Estimated by a model fitted to DFT

Crystal	Functional	Remark	Work of separation W_sep [J/m2]
SnF4(001) covered by Nb2B3(010)	surrogate r2SCAN+rVV10	this method failed a lab check: work of separation	2.66
Y2BiO2(001) covered by Nb3Ge(100)	surrogate r2SCAN+rVV10	-	2.71